A fitted model's guesses for possibly hypothetical materials.

rhombohedral Ba2PO2Cl in R-3m, No. 166
functional: ML-r²SCAN
electron Fröhlich parameter α_e: 4.0

triclinic Mg3In2As4 in P-1, No. 2
functional: ML-r²SCAN
electron Fröhlich parameter α_e: 0.331

cubic Sn2BrF3 in P2_13, No. 198
functional: ML-r²SCAN
electron Fröhlich parameter α_e: 5.5

tetragonal beryllium diphosphide (BeP2) in P4_32_12, No. 96
functional: ML-r²SCAN
electron Fröhlich parameter α_e: 0.080

orthorhombic Sr2YGaSe5 in Cmc2_1, No. 36
functional: ML-r2SCAN+rVV10 and r2SCAN
electron Fröhlich parameter α_e: 1.12

tetragonal Rb3GeF7 in P4/mbm, No. 127
functional: ML-r²SCAN
electron Fröhlich parameter α_e: 6.0

orthorhombic Lu2As4O13 in C222_1, No. 20
functional: ML-r²SCAN
electron Fröhlich parameter α_e: 2.26

Si8H14O12Sr2 in P21/c
functional: ML-r2SCAN+rVV10 and r2SCAN
electron Fröhlich parameter α_e: 3.9

tetragonal CsPrSiS4 in P-42_1c, No. 114
functional: ML-r2SCAN+rVV10 and r2SCAN
electron Fröhlich parameter α_e: 2.98

hexagonal CaBi2B6S13 in P-6c2, No. 188
functional: ML-r²SCAN
electron Fröhlich parameter α_e: 1.96

tetragonal tantalum oxide phosphate
functional: ML-r²SCAN
electron Fröhlich parameter α_e: 3.64

trigonal InGaWO6 in P-31c, No. 163
functional: ML-r²SCAN
electron Fröhlich parameter α_e: 2.34

SrDyCuSe3 in Pnma
functional: ML-r²SCAN
electron Fröhlich parameter α_e: 1.56

monoclinic Ba2Bi2O5 in P2_1/c, No. 14
functional: ML-r²SCAN
electron Fröhlich parameter α_e: 2.62

monoclinic KLaSiTe4 in P2_1, No. 4
functional: ML-r2SCAN+rVV10 and r2SCAN
electron Fröhlich parameter α_e: 1.88

YHo3S6 in P63/mcm
functional: ML-r²SCAN
electron Fröhlich parameter α_e: 1.75

hexagonal Ba3AlN3 in P6_3/m, No. 176
functional: ML-r²SCAN
electron Fröhlich parameter α_e: 1.23

monoclinic Rb2Hg2ZrCl8 in C2/m, No. 12
functional: ML-r2SCAN+rVV10 and r2SCAN
electron Fröhlich parameter α_e: 6.8

tetragonal ordered Ba0.5Ca0.5O in I4_1/amd, No. 141
functional: ML-r²SCAN
electron Fröhlich parameter α_e: 3.10

monoclinic LuWO4Br in C2/m, No. 12
functional: ML-r²SCAN
electron Fröhlich parameter α_e: 4.1

Al2SbAs in P-4m2
functional: ML-r2SCAN+rVV10 and r2SCAN
electron Fröhlich parameter α_e: 0.127

tetragonal SrAu2Se4 in I4_1/a, No. 88
functional: ML-r²SCAN
electron Fröhlich parameter α_e: 0.49

trigonal Sr3Te2S in P-3m1, No. 164
functional: ML-r2SCAN+rVV10 and r2SCAN
electron Fröhlich parameter α_e: 1.57

monoclinic Sr2NbO(PO4)2F in P2_1, No. 4
functional: ML-r²SCAN
electron Fröhlich parameter α_e: 8.0